A fitted model's guesses (not first-principles results):

We ran ML-r²SCAN on the (100) surface of Li10Mg3Zn7N10 in P-4m2 and found that its valence band maximum below the vacuum level is 3.59 eV.
We ran ML-r2SCAN with HSE06's shift on amorphous Ge19Se39Te31S11 (remark: a learned potential made the glass; this method failed a lab check) and found that its estimated optical gap E_opt from Tauc extrapolation is 1.11 eV.
We ran ML-HSE on amorphous SiTiOxNy (Si:Ti = 91:9, O:N = 91:9) (remark: a learned potential made the glass) and found that its estimated bandgap energy with band tails included is 3.89 eV.
When Pmn21 Cu2ZnSiS4(010) on P-1 Al4C3O12(001) is calculated with ML-r2SCAN+rVV10 with HSE06 band edges, the VBO (Cu2ZnSiS4 relative to Al4C3O12) is 3.17 eV.
We ran ML-r²SCAN on intermetallic Fe3Ga2Al in Imma, No. 74 and found that its bulk modulus B_0 is 135 GPa.
We ran ML-r2SCAN with hybrid band edges on the YO1.09P0.27/silicon insulator-semiconductor interface (remark: a learned potential made the glass; this method failed a lab check) and found that its CBO (Y1O1.09P0.27 relative to Si) is 1.37 eV.
When an isolated Mn solute atom in Li in P6/mmm, No. 191 is calculated with ML-r²SCAN, the ΔH_sol (elemental solute reference) is 0.55 eV.
We ran ML-r²SCAN on GaSiSe in P-3m1 and found that its estimated energy band gap is 1.23 eV.
We ran ML-r²SCAN on AgGa2S4 (silver gallium sulfide) in P-42m, No. 111 and found that its modulus of elasticity in shear is 15.9 GPa.
We ran ML-r2SCAN+rVV10 on Pm-3m YAg(110) on I-4 Cu2ZnSnS4(100) (remark: this method failed a lab check) and found that its work of separation is 2.46 J/m2.
We ran ML-r²SCAN on 26.9Al2O3·46.2HfO2·16.2Ta2O5·10.8Y2O3 glass (remark: a learned potential made the glass) and found that its static k value is 15.6.
When the β-silicon nitride-structured silicon nitride (10−10)–lead(111) interface is calculated with ML-r2SCAN+rVV10 with HSE06 band edges, the Schottky barrier Φ_n is 3.60 eV.